crystal & symmetry & functional & resistivity times mean free path [×10⁻¹⁶ Ω m²] \\
\hline
tetragonal Zr$_5$Fe$_4$Rh & P4/mmm & ML-DFT (r2SCAN) & 15 \\
monoclinic Ho$_2$Mn$_2$Sn$_2$S & C2/m & ML-DFT (r2SCAN) & 41 \\
Lu6Hf2SiAg4Ir3 & R3m & ML-DFT (r2SCAN) & 24 \\
orthorhombic ZrNiGa$_2$ & Cmcm & ML-DFT (r2SCAN) & 17 \\
orthorhombic Pr$_6$In$_6$Pt$_2$Au & Imm2 & ML-DFT (r2SCAN) & 28 \\
Zn6InGa13Ag3Sn2 & P4/mmm & ML-DFT (r2SCAN) & 10 \\
rhombohedral AgAlSi$_2$ & R$\bar{3}$m & ML-DFT (r2SCAN) & 17 \\
tetragonal Ho$_5$Zn$_{14}$Ga$_{14}$Cu$_7$Pt$_{17}$ & P4mm & ML-DFT (r2SCAN) & 17 \\
tetragonal Ti$_2$AlNb$_3$ & P$\bar{4}$m2 & ML-DFT (r2SCAN) & 11 \\
BaPd2Sn2 & C2/m & ML-DFT (r2SCAN) & 19 \\
monoclinic Ti$_2$Zr$_3$Ni$_2$ & C2/m & ML-DFT (r2SCAN) & 19 \\
monoclinic RhAgGa$_3$ & C2/m & ML-DFT (r2SCAN) & 19 \\
monoclinic Rh$_4$Mn$_5$ & Pm & ML-DFT (r2SCAN) & 19 \\
tetragonal Rh$_6$PtAl & P4/mmm & ML-DFT (r2SCAN) & 8 \\
trigonal Ba$_2$Al$_5$As$_5$ & P3m1 & ML-DFT (r2SCAN) & 86 \\
Ir8PdZnB6 & Pmmm & ML-DFT (r2SCAN) & 13 \\